Predictions of a model fitted to DFT (not calculations)

## TiSi2(010) (Cmcm)/orthorhombic YFeO3(100) stack, fit 2
ML-r2SCAN+rVV10 results
remark: this method failed a lab check
work per unit area to separate the interface into two free surfaces: 2.4 J m⁻²

## Hf2Au (space group I4/mcm, No. 140)
ML-DFT-r2SCAN results
bulk modulus B: 141 GPa

## Al2Zn7Cr12Ga2As2Se28 (space group P-3, No. 147), Zn-on-As antisite defect (Zn_As)
ML-DFT-HSE06 results
remark: further charges may be stable
(−/0) defect level above the top of the valence band: 0.6 eV

## AgIr6P4 (space group P-6m2, No. 187)
ML-DFT-r2SCAN results
electron-phonon resistivity at 300 K: 61 micro-ohm cm

## AlAs1−xSbx (x = 0.75)/GaAs1−xSbx (x = 0.6875) heterostructure, strained to ZnTe (001)
ML-HSE06 with spin–orbit coupling results
remark: this method failed a lab check
valence band offset of AlAs0.25Sb0.75 with respect to GaAs0.3125Sb0.6875: -0.5 eV

## GaAs(110) with an Au2Ga overlayer
ML-r2SCAN with HSE06 band edges results
remark: this method failed a lab check
Schottky barrier to the conduction band: 0.9 eV

## hexagonal Mg(10-11)/rhombohedral Te4O9(0001) interface
ML-r2SCAN+rVV10 with HSE06 band edges results
remark: this method failed a lab check
Schottky barrier to the conduction band: 0.2 eV

## Ga2Ti4O11 (space group Cc, No. 9)
ML-DFT-r2SCAN results
static εr: 40

## film of Os(0001) on corundum-type Ga2O3(0001)
ML-r2SCAN+rVV10 with HSE06 band edges results
Schottky barrier to the conduction band: 2.0 eV

## TiFe3Ga2 (space group P-3m1)
ML-DFT-r2SCAN results
bulk modulus B: 126 GPa

## GaAs/Al0.25Ga0.75As0.625Sb0.375 heterostructure, strained to In0.375Al0.625As (001)
ML-HSE06 with spin–orbit coupling results
remark: this method failed a lab check
conduction band offset of Al0.25Ga0.75As0.625Sb0.375 with respect to GaAs: 0.4 eV

## amorphous As51In23S26
ML-r2SCAN+rVV10 results
remark: a learned potential made the glass
mass per unit volume: 4.9 g/cm³

## CaCdF4 (space group Fm-3m), (331) surface, from the bulk band edges
ML-DFT-HSE06 results
E_vac − E_VBM: 9.3 eV

## Al4AsP3 (space group Amm2, No. 38), As vacancy defect (Vac_As), at the defect's most favorable μ limit
ML-r2SCAN+rVV10 with HSE06 band edges results
remark: further charges may be stable
formation energy for EF in the middle of the band gap: 2.8 eV

## Ni3ZnAl6 (space group P-3m1, No. 164)
ML-DFT-r2SCAN results
formation energy: -0.5 eV per atom

## melt-quenched amorphous SiYMgON (31 at.% Si, 6.8 at.% Y, 2.4 at.% Mg, 29.9 at.% O and 29.9 at.% N)
ML-r2SCAN+rVV10 results
remark: a learned potential made the glass
elastic modulus (E): 146 GPa

## ThNBr (2L)
ML-r2SCAN+rVV10 results
remark: this method failed a lab check
energy per unit area required to separate the layers: 0.37 J m⁻²

## Ti6AuSn (space group Pm-3), (201) surface
ML-DFT-r2SCAN results
work function: 3.9 eV

## film of Ta(110) on Al-terminated Ta2AlC(0001)
ML-r2SCAN+rVV10 results
remark: this method failed a lab check
reversible work per unit area to separate the interface into two free surfaces: 4.3 J m⁻²

## YRh3N (space group Pm-3m, No. 221)
ML-DFT-r2SCAN results
electron-phonon resistivity at 300 K: 27 micro-ohm cm

## SrNi3Au2F14 (space group P2_1, No. 4), (102) surface, from the bulk band edges
ML-DFT-HSE06 results
E_vac − E_VBM: 9.6 eV

## AuZn13 (space group C2/m), (11-2) surface
ML-DFT-r2SCAN results
E_surf: 0.8 J m⁻²

## LaPd2Bi2 (space group P4/nmm, No. 129)
ML-r2SCAN+rVV10 results
bulk modulus B: 91 GPa

## melt-quenched amorphous Si-Ti-O (cation ratio Si:Ti = 92:8)
ML-DFT-r2SCAN results
remark: a learned potential made the glass
formation energy: -2.9 eV per atom